Estimates for ideal, clean interfaces

At the ML-predicted r2SCAN+rVV10 level, cubic RhSi(110) on orthorhombic LaYO3(100) (remark: this method failed a lab check: work of separation) shows a work of interfacial separation of 1.54 J m⁻². According to ML-predicted r2SCAN+rVV10, hexagonal Co(10-11) on fcc Pd(100) has a work of interfacial separation of 3.78 J m⁻². At the ML-predicted r2SCAN+rVV10 level, zircon-type GdVO4(110) on orthorhombic K2PtS2(001) shows a work of interfacial separation of 0.39 J m⁻². At the ML-predicted r2SCAN+rVV10 level, ZrO2-terminated BaZrO3(001) (cubic perovskite type) covered by Pd(111) (remark: this method failed a lab check: a work of adhesion's change between two substrates) shows a work of separation (WoS) of 1.39 J m⁻². According to ML-predicted r2SCAN+rVV10, ε-GaSe(0001) on orthorhombic SrZnO2(001) has a work of interfacial separation of 0.45 J m⁻². At the ML-predicted r2SCAN+rVV10 level, fluorite-type NiSi2(111) on trigonal HfSe2(0001) (remark: this method failed a lab check: work of separation) shows a work of interfacial separation of 0.54 J m⁻². According to ML-predicted r2SCAN+rVV10, Pnnm RuP2(010) on P4/nmm Ba2OTe(001) has a work of interfacial separation of 0.52 J m⁻². According to ML-predicted r2SCAN+rVV10, C2/m Ni3Sn4(100) on Cmcm La3TaO7(001) (remark: this method failed a lab check: work of separation) has a work of interfacial separation of 1.17 J m⁻².